Surrogate-model predictions

compound & space group & system & theory & remark & result \\
\hline
baddeleyite-type hafnium(IV) oxide & - & defect pair of molybdenum incorporated on the hafnium sublattice and barium incorporated on the hafnium sublattice & surrogate HSE06 & - & binding energy (positive if they attract) (Ba_Hf(+1) + Mo_Hf(+2) → Ba_Hf–Mo_Hf(+3)) -0.44 eV \\
cubic scandium sesquioxide & Ia$\bar{3}$, cubic & defect pair of tantalum incorporated on the scandium sublattice and magnesium incorporated on the scandium sublattice & ML-HSE06 & - & binding energy (positive if they attract) (Mg_Sc(0) + Ta_Sc(+2) → Mg_Sc–Ta_Sc(+2)) 0.17 eV \\
4H-carborundum & - & defect pair of an interstitial nitrogen atom and chlorine incorporated on the silicon sublattice & surrogate HSE06 & shallow levels aren't counted & transition level above valence band (0/-1) 2.52 eV \\
cubic calcium difluoride & - & defect pair of tellurium incorporated on the fluorine sublattice and sodium incorporated on the calcium sublattice & ML-estimated HSE06 & shallow levels aren't counted & transition level above valence band (+5/+4) 0.28 eV \\
wurtzite AlN & P63mc & Be on Al's site next to Nb on Al's site & estimated HSE06 & - & binding energy (positive if they attract) (between neutral defects) 3.59 eV \\
gallium monophosphide & - & diffusion of the As$_\text{Ga}$-v$_\text{Ga}$ complex, 1- charge state & ML-HSE06 & - & migration barrier 2.59 eV \\
ZnTe & F-43m & N on Te's site next to interstitial Zn & estimated HSE06 & - & binding energy (positive if they attract) (N_Te(-1) + Zn_i(0) → N_Te–Zn_i(-1)) 0.67 eV \\
AlAs & F-43m & Br migration by the interstitial mechanism, zinc-blende, charge +1 & ML-estimated r2SCAN & - & migration barrier 1.22 eV \\
rutile germanium(IV) oxide & P4$_2$/mnm, tetragonal & diffusion of the Ba$_\text{Ge}$-v$_\text{Ge}$ complex, 6- charge state & estimated r2SCAN & - & migration barrier 2.69 eV \\
beta-trisilicon tetranitride & - & defect pair of zirconium incorporated on the silicon sublattice and germanium incorporated on the silicon sublattice & estimated HSE06 & - & binding energy (positive if they attract) (between neutral defects) -0.05 eV \\
cuprite red copper oxide & Pn$\bar{3}$m, cubic & Ge$_\text{i}$ diffusion, 4+ charge state & ML-HSE06 & - & migration barrier 1.07 eV \\
germanium & - & defect pair of a substitutional potassium impurity and a substitutional aluminum impurity & estimated HSE06 & - & binding energy (positive if they attract) (Al_Ge(-1) + K_Ge(+1) + h⁺ → Al_Ge–K_Ge(+1)) 1.02 eV \\
tungstenite (tungsten(IV) sulfide) & P6$_3$/mmc, hexagonal & defect pair of antisite tungsten on the sulfur sublattice and lanthanum incorporated on the tungsten sublattice & estimated HSE06 & - & binding energy (positive if they attract) (Fermi level at the conduction band's bottom) -0.07 eV \\
α-quartz silicon(IV) oxide & - & defect pair of a missing silicon atom and tellurium incorporated on the oxygen sublattice & ML-predicted HSE06 & - & binding energy (positive if they attract) (Te_O(0) + v_Si(-1) → Te_O–v_Si(-1)) 7.38 eV \\
elemental ruthenium & - & diffusion of the Se$_\text{Ru}$-v$_\text{Ru}$ complex & surrogate r2SCAN & - & migration barrier 2.03 eV \\
monoclinic zirconium(IV) oxide & - & defect pair of an interstitial carbon atom and iron incorporated on the zirconium sublattice & ML-predicted HSE06 & - & binding energy (positive if they attract) (between neutral defects) 3.46 eV \\